These notes report only estimates from a machine-learned model of what the named methods would give, not calculations or measurements. Some random noise has been added.

Here the interfacial segregation energy (energy at the preferred interface site, taking the semiconductor interior as zero) for an extra Mn atom between lattice sites at the interface between RhSi (FeSi type) and Ge(001) (remark: an idealized interface) is given by surrogate r2SCAN as -2.2 eV.
Note that the surrogate r2SCAN segregation energy for a single N atom replacing Si sitting between the YGe film and the Si(111) surface (remark: an idealized interface) is -3.46 eV.
We consider an extra Au atom between lattice sites at the boundary between Ge(111) and a film of Ni2B (relaxed from COD 1511265) (remark: an idealized interface), for which the surrogate r2SCAN best-site segregation energy is about -1.5 eV.
For the minimum segregation energy (interface minus semiconductor interior, at the most favourable site) of one W atom in an interstitial position at the interface that Ge(111) forms with NiSi2 (remark: an idealized interface), surrogate r2SCAN yields about -4.6 eV.
The interface segregation energy (referenced to the dopant inside the semiconductor, negative if the best interface site attracts it) that surrogate r2SCAN assigns to an extra Cr atom between lattice sites at the plane of contact between CuAl (relaxed from COD 9017528) and SiGe(110) (remark: an idealized interface) is about -3.01 eV.
With exchange and correlation described by surrogate r2SCAN, the segregation energy (dopant energy at the best interface site minus that inside the semiconductor) for H at an interstitial site at the interface that Si(001) forms with Hf5Ge3 (remark: an idealized interface) is -0.8 eV.
As for alpha-FeSi2 (tetragonal) on Si(001) with an interstitial Sc atom at the interface (remark: an idealized interface), the interfacial segregation energy with surrogate r2SCAN comes out at -2.4 eV.
The short answer is that the surrogate r2SCAN dopant segregation energy (positive if the dopant prefers the semiconductor interior to every interface site) for Bi at a site normally held by Si at the interface between TaGe2 and Si(001) (remark: an idealized interface) is about -0.70 eV.
Applied to an extra Pd atom between lattice sites located at the Si(111)/CoSi2 (fluorite type) boundary (remark: an idealized interface), surrogate r2SCAN gives the segregation energy (final minus initial energy as the dopant leaves the semiconductor interior for the best interface site) as -1.10 eV.
Evaluating the interface segregation energy for one Mg atom in place of a host Ge atom at the Ge(111) face beneath a layer of Ru (remark: an idealized interface) with surrogate r2SCAN gives about -1.7 eV.
Next is an interface between Tl (hcp) and Ge(001) containing the Ga-on-Ge substitution (remark: an idealized interface), where surrogate r2SCAN puts the segregation energy (final minus initial energy as the dopant leaves the semiconductor interior for the best interface site) at about -0.3 eV.
The value we adopt for the surrogate r2SCAN dopant segregation energy (best interface site relative to the semiconductor interior, negative if the interface is preferred) of the P-on-Ge substitution at the interface that Ge(001) forms with Ti2N (relaxed from COD 1100031) (remark: an idealized interface) is -1.5 eV.
Evaluating the interfacial segregation energy (energy at the preferred interface site, taking the semiconductor interior as zero) for Al occupying one Si site where amorphous Y2O3 meets SiGe(001) (remark: an idealized interface; a learned potential made the glass) with surrogate r2SCAN gives -0.83 eV.
The surrogate r2SCAN prediction for the interface segregation energy (lowest-energy interface site minus semiconductor bulk site) of Bi substituting for Si in the interfacial region of Zn/Si(110) (remark: an idealized interface) is about -1.7 eV.
In surrogate r2SCAN, the interfacial segregation energy (energy at the preferred interface site, taking the semiconductor interior as zero) associated with the S interstitial in the interfacial region of Zr5Pb3 (relaxed from COD 1522609)/Si(001) (remark: an idealized interface) is about -3.8 eV.
